Estimates for ideal, clean interfaces

Compound; Method; Remark; Work of separation [J/m²]
Al(001) on a NaF(001) substrate; ML-estimated r2SCAN+rVV10; this method failed a lab check: a work of adhesion's change between two substrates; 0.3
Ti₃Se₄(10-10) on YPd₃(110); ML-estimated r2SCAN+rVV10; -; 2
Pbcn V2C(010) on Pm-3m Ca3BiN(110); ML-estimated r2SCAN+rVV10; this method failed a lab check: work of separation; 1.6
P63/mmc Ti(10-10) on Cmcm BaZnOS(110); ML-estimated r2SCAN+rVV10; this method failed a lab check: work of separation; 3
Fm-3m HgF2(110) on Pnma Bi2S3(100); ML-estimated r2SCAN+rVV10; -; 0.8
fcc Co(100) on RuTe₂(100); ML-estimated r2SCAN+rVV10; this method failed a lab check: work of separation; 1.7
NaBr(100) on TmOI(001); ML-estimated r2SCAN+rVV10; -; 0.2
Tl(0001) on a BiOCl(001) substrate; ML-estimated r2SCAN+rVV10; this method failed a lab check: a work of adhesion's change between two substrates; 0.4
PdSe₂(001) on CuBr(110); ML-estimated r2SCAN+rVV10; -; 0.3
TiN(001) on a CaO(110) substrate; ML-estimated r2SCAN+rVV10; this method failed a lab check: a work of adhesion's change between two substrates; 1.2
V₂AlC(0001) on TmIn₃(111); ML-estimated r2SCAN+rVV10; -; 3.3
CoSi(100) on ZnAl₂Te₄(100); ML-estimated r2SCAN+rVV10; this method failed a lab check: work of separation; 0.7
ZnSnP₂(101) on AgScO₂(0001); ML-estimated r2SCAN+rVV10; -; 1.7
Ta₃B₂(100) on CaMoO₄(112); ML-estimated r2SCAN+rVV10; this method failed a lab check: work of separation; 1.9
P-3m1 SrMg2As2(10-11) on P41212 TeO2(100); ML-estimated r2SCAN+rVV10; -; 0.9
TmMg(100) on B₆O(01-12); ML-estimated r2SCAN+rVV10; this method failed a lab check: work of separation; 3.9
Pm-3n Nb3Sn(110) on Pm-3m HfIr3(110); ML-estimated r2SCAN+rVV10; -; 6.4
HgIn(01-12) on NaH(100); ML-estimated r2SCAN+rVV10; this method failed a lab check: work of separation; 0.5
MgPd(111) on Ho(0001); ML-estimated r2SCAN+rVV10; -; 3.2
NiMnSb(110) on ScGe(010); ML-estimated r2SCAN+rVV10; -; 2.1
Ni₃Si(100) on TmN(100); ML-estimated r2SCAN+rVV10; this method failed a lab check: work of separation; 3.2
P-6m2 WC(10-10) on P-3m1 CaZn2P2(0001); ML-estimated r2SCAN+rVV10; this method failed a lab check: work of separation; 1.4
Cd(0001) on a Ti-terminated TiB₂(0001) substrate; ML-estimated r2SCAN+rVV10; this method has passed no lab check, and failed one on pairs that react; 3.2
TiO₂(100) [P4₂/mnm] on NaH(100); ML-estimated r2SCAN+rVV10; -; 0.4
Mg₂Si(110) on CoF₂(100); ML-estimated r2SCAN+rVV10; -; 1.7
hexagonal Co(10-10) on Au(111); ML-estimated r2SCAN+rVV10; -; 3.1
Ba₅Sb₄(100) on InGaSb₂(001) [zincblende (100)]; ML-estimated r2SCAN+rVV10; -; 1
Pd₂Si(10-10) on TbHg(110); ML-estimated r2SCAN+rVV10; -; 2.8
Cu₃Sn(100) on Cu₃Au(111); ML-estimated r2SCAN+rVV10; -; 2.6
Na₂S(110) on CdTe(100); ML-estimated r2SCAN+rVV10; -; 0.6
ScAl₃(111) on BaAl₂O₄(0001); ML-estimated r2SCAN+rVV10; this method failed a lab check: work of separation; 1.6
YPt₃(110) on CoCr₂O₄(100); ML-estimated r2SCAN+rVV10; this method failed a lab check: work of separation; 3.1